Approximate values from a learned model for real and hypothetical materials (not first-principles results)

| compound | symmetry | system | method | result |
|---|---|---|---|---|
| ZrN(10-10) surface | P6_3mc | - | ML-BEEF-vdW, on RPBE's structures | O adsorption energy (BEEF-vdW) -2.55 eV |
| Ir2Y | P-62m | (11-21) surface | ML-r²SCAN | ΔE_ads(OH) at the r²SCAN level -1.68 eV |
| Li2HgGeSe4(201) surface | Pna2_1 | - | an ML model of the study of adsorption in HSE06 (starting from r2SCAN's structures) | adsorption energy E_ads of OH calculated with the HSE06 hybrid functional 0.91 eV |
| YIrPb | P-62m | (11-21) surface | ML-RPBE | O adsorption energy (RPBE) -0.87 eV |